Compound; Symmetry; Theory; Result
BaCa3Mg2Cl12; P312; ML-r²SCAN+rVV10; m_h 7 mₑ
monoclinic AlGa3H3N5; No. 12; ML-r²SCAN; m_h 2.1 mₑ
tetragonal InMnO6Ta; No. 102; ML-r²SCAN+U; m_h 2.0 mₑ
orthorhombic BiCl4La3O4; No. 38; ML-r²SCAN; m_h 2.6 mₑ
Ag2AsSe3; P21/c; ML-r²SCAN+rVV10; m_h 1.2 mₑ
orthorhombic BaKMnO4; No. 62; ML-r²SCAN+U; m_h 5 mₑ
monoclinic AuBaHTe; No. 7; ML-r²SCAN+rVV10; m_h 0.5 mₑ
triclinic Co2FeK4O16Se5; No. 1; ML-r²SCAN+U; m_h 22 mₑ
cubic Mg3MnTe4; No. 215; ML-r²SCAN+rVV10; m_h 1.6 mₑ
C10H16Cl4Se; C2/c; ML-HSE06 with spin-orbit coupling where it matters, averaged at 300 K; HSE06 mean hole effective mass m_h* 6 mₑ
monoclinic Bi2K3ScTe6; No. 12; ML-r²SCAN+rVV10; m_h 0.8 mₑ
monoclinic HfLi4O6Pt; No. 5; ML-r²SCAN; m_h 3 mₑ
triclinic NbO7Y3; No. 1; ML-r²SCAN; m_h 3 mₑ
Tm2Zr2ScCuS8; P21; ML-r²SCAN; m_h 1.3 mₑ
orthorhombic La2O3 (lanthanum oxide); No. 62; ML-r²SCAN; m_h 3.1 mₑ
monoclinic LaNbO6Ti; No. 5; ML-r²SCAN; m_h 4 mₑ
trigonal CdS2O6F2 (cadmium fluorosulfate); No. 147; ML-r²SCAN; m_h 5 mₑ
triclinic C18H32Sb8O6PtS4; No. 2; ML-r²SCAN+rVV10; m_h 5 mₑ
tetragonal GaH2Rb3Sb2; No. 119; ML-r²SCAN+rVV10; m_h 1.0 mₑ
triclinic ZnB4H20C6O12; No. 2; ML-r²SCAN+rVV10; m_h 15 mₑ
trigonal BaO8SiV2; No. 147; ML-r²SCAN; m_h 2.9 mₑ
orthorhombic O4PuZn; No. 65; ML-r²SCAN; m_h 2.9 mₑ
triclinic C8H24La2O20P4; No. 2; ML-r²SCAN+rVV10; m_h 14 mₑ
rhombohedral Mg3Ni3O8Pd; No. 166; ML-r²SCAN+U; m_h 2.6 mₑ